formula, theory, remark, W_sep [J m⁻²]
R-3m Sb2Te3(0001) on P-43m Cu3TaSe4(100), ML-r2SCAN+rVV10, this method failed a lab check, 0.5
rhombohedral CdCl2(0001) on rhombohedral CdCN2(01-12), ML-r2SCAN+rVV10, this method failed a lab check, 0.2
Pm-3m Ni3Si(111) on P63mc CdS(11-20), ML-r2SCAN+rVV10, this method failed a lab check, 1.4
cubic CsF(110) on cubic SrO(100), ML-r2SCAN+rVV10, this method failed a lab check, 0.4
SiO2(001) (I-42d) on hexagonal YCu5(0001), ML-r2SCAN+rVV10, this method failed a lab check, 2.5
face-centered cubic Th(111) on cubic InAs(110), ML-r2SCAN+rVV10, this method failed a lab check, 2.0
L12 Ni3Si(111) on rhombohedral YOF(0001), ML-r2SCAN+rVV10, this method failed a lab check, 0.5
tetragonal ZrH2(112) on cubic perovskite RbGeI3(100), ML-r2SCAN+rVV10, this method failed a lab check, 1.1
cubic CdSe(110) on monoclinic Cu6Sn5(110), ML-r2SCAN+rVV10, this method failed a lab check, 1.0
monoclinic BiO2(100) on cubic Ag2O(100), ML-r2SCAN+rVV10, this method failed a lab check, 1.0
cubic ZrB12(100) on tetragonal Li2CN2(100), ML-r2SCAN+rVV10, this method failed a lab check, 1.0
antiferroelectric PbZrO3(001) on β-BaCu4S3(011), ML-r2SCAN+rVV10, this method failed a lab check, 1.1